crystal  space group  case  theory  ionization potential (IP) [eV]
MgCsSbTeS3 (100)  Cm, monoclinic  from the bulk band edges  ML-HSE06  5.64
potassium bismuth copper sulfide (KBi2CuS4)  Cmc2_1, orthorhombic  (130)-oriented surface, from the bulk band edges  ML-HSE06  4.84
Co2SiO4 (001)  Fddd, orthorhombic  from the bulk band edges  ML-r²SCAN+U  6.57
Ac2MgHfSe6  P21/c  (011) surface, from the bulk band edges  ML-HSE06  5.36
Na4SiS4  P-421c  (210) surface, from the bulk band edges  ML-HSE06  5.12
Zn3Ta2O8  C2/c  (100) surface, from the bulk band edges  ML-r2SCAN  6.89
Cd2P2Se6 (0001)  R-3, rhombohedral  from the bulk band edges  ML-r²SCAN+rVV10  5.95
Fe2ScF9  P-3m1  (01-11) surface, from the bulk band edges  ML-HSE06  11.94
potassium rubidium zinc nitride (KRb2ZnN17)  Pca2_1, orthorhombic  (010)-oriented surface, from the bulk band edges  ML-r2SCAN  5.70
Mg2NH  I41/amd  (100) surface, from the bulk band edges  ML-HSE06  4.84
GaAsSeS3  P1  (100) surface, from the bulk band edges  ML-HSE06  6.80
CdCa2AsP (011)  P2_1, monoclinic  from the bulk band edges  ML-HSE06  3.58
lanthanum yttrium gallium oxide (LaYGa2O6)  Pmc2_1, orthorhombic  (010)-oriented surface, from the bulk band edges  ML-r2SCAN  6.81
V2MgAg2BaO8 (1-10)  P-3, trigonal  from the bulk band edges  ML-r2SCAN  6.53
InP4N7 (100)  Pmn2_1, orthorhombic  from the bulk band edges  ML-r2SCAN  5.84
PdSiF6 (0001)  R-3, rhombohedral  from the bulk band edges  ML-HSE06  10.56